Calculated results with some random noise added

When Co diffusing interstitially in zinc telluride (1+ charge state, unpaired electrons: 2) is calculated with approximate DFT (r2SCAN) (remark: The search reached its limit of time before it had tried every likely hop, so a lower path is likelier than usual), the E$_m$ (3D) is 0.33 eV.

When the N–N complex (N$_\text{O}$–N$_\text{O}$) in rutile germanium dioxide in P4$_2$/mnm is calculated with approximate hybrid DFT (HSE06), the complex binding energy (N$_\text{O}^{0}$ + N$_\text{O}^{2+}$ ⇌ (N$_\text{O}$-N$_\text{O}$)$^{2+}$, positive if bound) is 2.45 eV.

When the Sb–Si complex (Sb$_\text{Si}$–Si$_\text{i}$) in silicon is calculated with approximate hybrid DFT (HSE06) (remark: Sb_Si–Si_i(+1) is lower with its parts further apart), the double donor level (+/2+) above E$_v$ is 0.92 eV.

We ran approximate hybrid DFT (HSE06) on As on Si's site next to a vacancy of Si in alpha-quartz SiO2 in P3221 (remark: As_Si–v_Si(+1) may not be converged) and found that its complex binding energy (As$_\text{Si}^{+}$ + v$_\text{Si}^{0}$ ⇌ (As$_\text{Si}$-v$_\text{Si}$)$^{+}$, positive if bound) is 1.01 eV.

We ran approximate hybrid DFT (HSE06) on N replacing O (N$_\text{O}$) in tetragonal rutile tin dioxide (remark: N_O(+4) may not be converged; the host may rearrange around N_O(+4)) and found that its transition level (0/4+) above E$_v$ is 0.21 eV.

We ran approximate hybrid DFT (HSE06) on the Sc–vacancy complex (Sc$_\text{Hf}$–v$_\text{O}$) in m-hafnium oxide and found that its double donor level (+/2+) below E$_c$ is 5.58 eV.

We ran approximate hybrid DFT (HSE06) on the N–N complex (N$_\text{O}$–N$_\text{O}$) in cubic scandium oxide in Ia$\bar{3}$ and found that its complex binding energy (N$_\text{O}^{0}$ + N$_\text{O}^{2+}$ ⇌ (N$_\text{O}$-N$_\text{O}$)$^{2+}$, positive if bound) is 3.94 eV.

We ran approximate hybrid DFT (HSE06) on the Zn–Zn complex (Zn$_\text{Ga}$–Zn$_\text{Ga}$) in IGZO in P2/m (ordered alloy) and found that its donor level (0/+) above E$_v$ is 0.26 eV.

We ran approximate hybrid DFT (HSE06) on the Hf–Si complex (Hf$_\text{Si}$–Si$_\text{N}$) in beta-silicon nitride and found that its complex binding energy (Hf$_\text{Si}^{0}$ + Si$_\text{N}^{+}$ ⇌ (Hf$_\text{Si}$-Si$_\text{N}$)$^{+}$, positive if bound) is -0.34 eV.

We ran approximate hybrid DFT (HSE06) on the O–vacancy complex (O$_\text{S}$–v$_\text{S}$) in tungstenite (tungsten disulfide) in P6$_3$/mmc and found that its acceptor level (−/0) above E$_v$ is 0.86 eV.

When the Ge–vacancy complex (Ge$_\text{Si}$–v$_\text{C}$) in 4H-silicon carbide is calculated with approximate hybrid DFT (HSE06), the donor level (0/+) above E$_v$ is 1.43 eV.

When the Si–vacancy complex (Si$_\text{La}$–v$_\text{O}$) in hexagonal lanthanum oxide in P$\bar{3}$m1 is calculated with approximate hybrid DFT (HSE06) (remark: the host may rearrange around Si_La–v_O(-3)), the triple acceptor level (3−/2−) above E$_v$ is 4.86 eV.

We ran approximate hybrid DFT (HSE06) on the O–Si complex (O$_\text{N}$–Si$_\text{Al}$) in aluminum nitride and found that its complex binding energy (neutral pair from neutral constituents, positive if bound) is 2.15 eV.

When Zr diffusing interstitially in magnesium oxide (4+ charge state) is calculated with approximate DFT (r2SCAN) (remark: 1 of the search's elastic bands or relaxations gave no result, which could hide a lower path; r2SCAN's barrier changed by -0.43 eV from the smaller supercell to the larger, so it may not be converged in the cell's size), the E$_m$ (3D) is 4.06 eV.

We ran approximate hybrid DFT (HSE06) on Hf on Zr's site next to interstitial F in monoclinic ZrO2 in P21/c (remark: Hf_Zr–F_i can rearrange into a lower defect) and found that its acceptor level (−/0) above E$_v$ is 1.29 eV.

When F diffusing interstitially in zinc-blende boron nitride (1- charge state) is calculated with approximate DFT (r2SCAN) (remark: r2SCAN's barrier changed by -0.42 eV from the smaller supercell to the larger, so it may not be converged in the cell's size), the E$_m$ (3D) is 1.33 eV.